Task: estimate the ML-DFT (r2SCAN) result for In2SrF8 in C2/m, #12.
Answer: estimated band gap 4.86 eV

Q: What does ML-DFT (r2SCAN) give for CuPtTi in I4mm, #107?
A: The estimated band gap is 0.00 eV.

Q: What does ML-DFT (r2SCAN) give for Ag12TcFe6Zn5 in P4/mmm, #123?
A: The estimated band gap is 0.00 eV.

Q: What does ML-DFT (r2SCAN) give for V2TiAs in P3, #143?
A: The estimated band gap is 0.00 eV.

Q: What does ML-r²SCANh give for Ra4CuAg7Se4S8 in P1, #1?
A: The estimated band gap is 0.81 eV.

Task: estimate the ML-r²SCAN+rVV10 result for Rb3PdAs4 in Immm.
Answer: estimated band gap 0.00 eV

Task: estimate the ML-DFT (r2SCAN) result for Co3MnHf2 in R-3m, #166.
Answer: estimated band gap 0.00 eV

Task: estimate the ML-r²SCAN+U result for SnNi2O4 in P4/nmm, #129.
Answer: estimated band gap 1.46 eV

Q: What does ML-DFT (r2SCAN) give for NbNa2CsO4 in I-42m, #121?
A: The estimated band gap is 4.79 eV.

Q: What does ML-r²SCANh give for CdSb2 in I4122, #98?
A: The estimated band gap is 0.60 eV.

Task: estimate the ML-DFT (r2SCAN) result for Li4Cu2O in P4/nmm.
Answer: estimated band gap 0.00 eV

Task: estimate the ML-DFT (r2SCAN) result for CuMgOF2 in P63/mmc.
Answer: estimated band gap 0.24 eV